Surrogate-model predictions

We ran ML-HSE06 on the Se_N-H_i complex in beta-Si3N4 (remark: shallow levels aren't counted) and found that its energy of the 0/-2 transition below the conduction band bottom is 0.42 eV. We ran surrogate HSE06 on B on C's site next to Be on Si's site in 3C-SiC [F-43m] (remark: shallow levels aren't counted) and found that its CBM-referenced depth of ε(-1/-2) is 0.19 eV. We ran estimated HSE06 on K at a site normally held by Ga as a nearest neighbour of the Be_Ga substitutional defect in wurtzite GaN (remark: shallow levels aren't counted) and found that its distance of the -2/-3 level below the conduction band is 1 eV. When substitutional Si on the Hf sublattice beside substitutional Li on the Hf sublattice in monoclinic HfO2 is calculated with surrogate HSE06 (remark: shallow levels aren't counted), the ε(0/-1) measured down from the conduction band edge is 4.56 eV. We ran ML-estimated HSE06 on Se on the O site beside a Sc atom occupying a Ge site in alpha-quartz GeO2 (remark: shallow levels aren't counted) and found that its +1/0 thermodynamic level below the CBM is 3.33 eV. When Re on Ga's site next to interstitial Ni in β-Ga2O3 is calculated with estimated HSE06 (remark: shallow levels aren't counted), the depth of the +4/+3 level below the CBM is 2.45 eV. When a complex of substitutional Br on the Ge site and a single Ga atom replacing Si at nearest-neighbour separation in zinc-blende SiGe (an ordered alloy) is calculated with estimated HSE06 (remark: shallow levels aren't counted), the ε(+1/0) measured down from the conduction band edge is 0.42 eV. When P on La's site next to interstitial O in hexagonal La2O3 is calculated with ML-estimated HSE06 (remark: shallow levels aren't counted), the energy of the -2/-4 transition below the conduction band bottom is 0.65 eV. When one In atom in place of a host Zr atom and a single F interstitial side by side in monoclinic ZrO2 is calculated with ML-HSE06 (remark: shallow levels aren't counted), the E_C − ε(0/-2) is 3.52 eV. We ran ML-estimated HSE06 on the Fe interstitial directly beside the C_O substitutional defect in corundum (Al2O3) (remark: shallow levels aren't counted) and found that its energy of the +6/+5 transition below the conduction band bottom is 7.29 eV. When interstitial C next to an interstitial Be atom in rutile (TiO2) is calculated with ML-estimated HSE06 (remark: shallow levels aren't counted), the ε(+2/+1) measured down from the conduction band edge is 0.5 eV. We ran ML-HSE06 on the Na_Ga-N_i complex in zinc-blende GaAs (remark: shallow levels aren't counted) and found that its +1/0 level below the conduction band minimum is 1.33 eV.